According to ML-r2SCAN with HSE06 band edges, the Al vacancy in Al2 S1 Se3 Tl2 (C2, no. 5) (remark: further charges may be stable) has a charge-state transition level (0/1−) referenced to the VBM of 0.6 eV.
According to ML-r2SCAN+rVV10 with HSE06 band edges, the Te vacancy in Ga2 Rb2 Te3 (C2/m, no. 12) (remark: further charges may be stable) has a charge-state transition level (0/1−) referenced to the VBM of 1.3 eV.
At the ML-r2SCAN+rVV10 with HSE06 band edges level, As-site O in As1 Sb2 Se2 (C2/m, no. 12) (remark: further charges may be stable) shows a charge-state transition level (0/1−) referenced to the VBM of 0.0 eV.
At the ML-r2SCAN with HSE06 band edges level, P-site C in In4 P10 Sn2 Sr3 Zn2 (C2, no. 5) (remark: further charges may be stable) shows a charge-state transition level (0/1−) referenced to the VBM of 0.0 eV.
At the ML-r2SCAN with HSE06 band edges level, Te-site N in Ge1 O6 Te2 (P2<sub>1</sub>/c, no. 14) (remark: further charges may be stable) shows a charge-state transition level (0/1−) referenced to the VBM of 2.1 eV.
At the ML-r2SCAN with HSE06 band edges level, antisite Y on the K sublattice in K1 Mg4 S2 Se4 Y1 (P-3m1, no. 164) (remark: further charges may be stable) shows a charge-state transition level (0/1−) referenced to the VBM of 3.3 eV.
At the ML-r2SCAN with HSE06 band edges level, As-site Si in As2 Os1 (Pnnm, no. 58) (remark: further charges may be stable) shows a charge-state transition level (0/1−) referenced to the VBM of 0.2 eV.
At the ML-DD-RSH-CAM level, the F vacancy in C<sub>18</sub>H<sub>6</sub>F<sub>6</sub>Zr<sub>2</sub>O<sub>4</sub> (P2<sub>1</sub>/c, no. 14) (remark: further charges may be stable) shows a charge-state transition level (0/1−) referenced to the VBM of 4.7 eV.
At the ML-r2SCAN with HSE06 band edges level, antisite Al on the Y sublattice in Al1 Ca1 O4 Y1 (I4mm, no. 107) (remark: further charges may be stable) shows a charge-state transition level (0/1−) referenced to the VBM of 5.0 eV.
At the ML-HSE level, O on F's site in CaSnF6 (R-3) (remark: further charges may be stable) shows a charge-state transition level (0/1−) referenced to the VBM of 5.1 eV.
At the ML-r2SCAN with HSE06 band edges level, Te vacancy in RbInTe2 (I-42d) (remark: further charges may be stable) shows a charge-state transition level (0/1−) referenced to the VBM of 1.6 eV.
At the ML-HSE level, F-site Te in F6 Fr3 Ga1 (Fm-3m, no. 225) (remark: further charges may be stable) shows a charge-state transition level (0/1−) referenced to the VBM of 4.6 eV.
At the ML-DD-RSH-CAM level, Mg-site Sc in Ca1 Mg1 Si1 (Pnma, no. 62) (remark: further charges may be stable) shows a charge-state transition level (0/1−) referenced to the VBM of 0.4 eV.
According to ML-DD-RSH-CAM, Sn-site vanadium in Pb1 Sn1 Te2 (Pmc2<sub>1</sub>, no. 26) (remark: further charges may be stable) has a charge-state transition level (0/1−) referenced to the VBM of 0.6 eV.
According to ML-r2SCAN+rVV10 with HSE06 band edges, Hf-site Ta in Hf1 S3 Sn1 (Pnma, no. 62) (remark: further charges may be stable) has a charge-state transition level (0/1−) referenced to the VBM of 1.3 eV.
At the ML-r2SCAN+rVV10 with HSE06 band edges level, Sn-site In in Sn1 Te1 (Pnma, no. 62) (remark: further charges may be stable) shows a charge-state transition level (0/1−) referenced to the VBM of 0.1 eV.
At the ML-HSE level, the O vacancy in Ca1 O7 P2 Zn1 (P-1, no. 2) (remark: further charges may be stable) shows a charge-state transition level (0/1−) referenced to the VBM of 5.9 eV.
According to ML-HSE, the O vacancy in Ga1 La1 O3 (C2/m, no. 12) (remark: further charges may be stable) has a charge-state transition level (0/1−) referenced to the VBM of 4.9 eV.
According to ML-r2SCAN with HSE06 band edges, Sc-site Fe in C3 Sc4 (I-43d, no. 220) (remark: further charges may be stable) has a charge-state transition level (0/1−) referenced to the VBM of 0.2 eV.
At the ML-HSE level, N on O's site in Sr4Pr4MnO12 (P-1) (remark: further charges may be stable; 4f levels left out) shows a charge-state transition level (0/1−) referenced to the VBM of 2.0 eV.
According to ML-HSE, Sb-site Ge in Pt1 Sb1 Si1 (Pbca, no. 61) (remark: further charges may be stable) has a charge-state transition level (0/1−) referenced to the VBM of 0.0 eV.
At the ML-HSE level, Te-site N in Ga2 Te4 Zn1 (I-4, no. 82) (remark: further charges may be stable) shows a charge-state transition level (0/1−) referenced to the VBM of 0.1 eV.
At the ML-DD-RSH-CAM level, the Hg vacancy in Hg1 Mg2 S2 Se1 (Cmc2<sub>1</sub>, no. 36) (remark: further charges may be stable) shows a charge-state transition level (0/1−) referenced to the VBM of 1.6 eV.
At the ML-HSE level, Te-site I in Mo1 Te2 (P-6m2, no. 187) (remark: further charges may be stable) shows a charge-state transition level (0/1−) referenced to the VBM of 1.3 eV.
According to ML-HSE, Sb-site O in Pt1 Sb1 Y1 (F-43m, no. 216) (remark: further charges may be stable) has a charge-state transition level (0/1−) referenced to the VBM of 0.3 eV.
According to ML-HSE, the O vacancy in Ba2 Ga1 Nb1 O6 (I4/m, no. 87) (remark: further charges may be stable) has a charge-state transition level (0/1−) referenced to the VBM of 4.0 eV.
According to ML-r2SCAN+rVV10 with HSE06 band edges, Zn-site Ni in Be1 Te4 Zn3 (I-42m, no. 121) (remark: further charges may be stable) has a charge-state transition level (0/1−) referenced to the VBM of 1.1 eV.
At the ML-DD-RSH-CAM level, Dy-site Sn in A-type Dy<sub>2</sub>O<sub>3</sub> (remark: further charges may be stable; 4f levels left out) shows a charge-state transition level (0/1−) referenced to the VBM of 4.2 eV.
According to ML-r2SCAN with HSE06 band edges, O-site N in Ag1 In1 O4 Se1 (R-3, no. 148) (remark: further charges may be stable) has a charge-state transition level (0/1−) referenced to the VBM of 1.6 eV.
At the ML-HSE level, a Ge self-interstitial in Ca2 Ge3 H1 Se9 Y1 (I-4, no. 82) (remark: further charges may be stable) shows a charge-state transition level (0/1−) referenced to the VBM of 1.9 eV.
At the ML-HSE level, antisite As on the Te sublattice in As1 In1 Te1 Zn1 (R3m, no. 160) (remark: further charges may be stable) shows a charge-state transition level (0/1−) referenced to the VBM of 0.0 eV.
According to ML-HSE, Si-site P in As2 Si1 Zn1 (I-42d, no. 122) (remark: further charges may be stable) has a charge-state transition level (0/1−) referenced to the VBM of 1.5 eV.